Machine-learning estimates, not calculations

Within surrogate HSE06, Se on the N site paired with a N vacancy, q = +2 in wurtzite AlN is found to have a long-range migration barrier of 4.87 eV. N migration by the interstitial mechanism in Co (P63/mmc) (hcp) was studied in estimated r2SCAN, where its migration barrier equals 1.2 eV. Within estimated HSE06, the Zn_C-V_C pair, q = -1 in 4H-SiC is found to have a rate-limiting migration barrier of 4 eV. O-site Cl with an adjacent O vacancy [+1] in bixbyite Sc2O3 was studied in ML-r2SCAN, where its diffusion barrier equals 2.98 eV. Cl migration by the vacancy mechanism in BN (P63/mmc) (hexagonal, on N's site, paired with a vacancy of N, charge -1) was studied in ML-predicted HSE06, where its migration barrier equals 5.95 eV. Within ML-estimated HSE06, the W interstitial in charge state +4 in Ga2O3 (C2/m) (β-phase) is found to have a migration barrier of 1.37 eV. Interstitial Na diffusion in MgO (Fm-3m) (rock-salt, charge +1) was studied in ML-predicted r2SCAN, where its long-range migration barrier equals 1.18 eV. Ga interstitial in charge state +3 in zircon, ZrSiO4 was studied in ML-r2SCAN, where its migration energy equals 0.3 eV. Migration of the vanadium interstitial in disilicon dinitride oxide (Cmc2_1, #36) (orthorhombic, q=+1) was studied in ML-estimated DFT (r2SCAN), where its migration barrier equals 0.52 eV. Within estimated HSE06, Ti(i) in charge state +2 in WSe2 (P63/mmc) (bulk 2H) is found to have a rate-limiting migration barrier of 1.5 eV. Migration of interstitial Co in ZrO2 (P21/c) (monoclinic, charge 0) was studied in ML-r2SCAN, where its kinetic barrier to long-range diffusion equals 2.04 eV. Within estimated HSE06, Ge_int, q = +2 in CaF2 (fluorite-type) is found to have a diffusion barrier of 1.72 eV. N atom at an interstitial site carrying total charge +3 in HfO2 (polar orthorhombic) was studied in surrogate HSE06, where its energy barrier for diffusion (excluding formation) equals 1 eV. Within estimated r2SCAN, diffusing Zr interstitials in charge state +2 in BeO (P63mc) (wurtzite) is found to have a diffusion barrier of 1.73 eV. Interstitial Sb in charge state +5 in rhombohedral LiTaO3 was studied in ML-r2SCAN, where its activation energy for migration equals 3.56 eV. Within surrogate r2SCAN, the -5 state of vacancy-assisted Na on Al sites (with V_Al) in θ-Al2O3 is found to have an activation energy for migration of 2.64 eV. Mobile interstitial Ta [+5] in Y3Al5O12 (garnet) was studied in ML-predicted r2SCAN, where its migration barrier equals 1.79 eV. I on the O site paired with a O vacancy with charge +1 in In2O3 (Ia-3) (bixbyite) was studied in ML-HSE06, where its migration energy equals 3.05 eV. Within surrogate r2SCAN, hydrogen migration by the vacancy mechanism in TaN (P-6m2) (WC-type, on Ta's site, paired with a vacancy of Ta) is found to have a migration barrier of 2.89 eV. Within ML-estimated r2SCAN, F(i) in fcc Ag is found to have a migration barrier of 0.43 eV. Cr on interstitial sites [+1] in SiO2 (α-quartz) was studied in surrogate HSE06, where its migration barrier equals 0.32 eV. Within surrogate r2SCAN, Nb migration by the interstitial mechanism in ZnS (F-43m) (zinc-blende, charge +2) is found to have a hopping barrier for long-range diffusion of 1.08 eV. Mobile interstitial Co carrying total charge +1 in ZnO (wurtzite) was studied in ML-predicted r2SCAN, where its activation energy for migration equals 0.77 eV. The Sn_Si–V_Si complex, q = +1 in Si (diamond-cubic) was studied in ML-r2SCAN, where its activation energy for migration equals 1.62 eV.